Estimated by a model fitted to DFT

C on Ge's site next to interstitial C in germanium was studied in ML-HSE06, where its binding energy (positive if they attract) (Fermi level at mid-gap) equals 1.49 eV.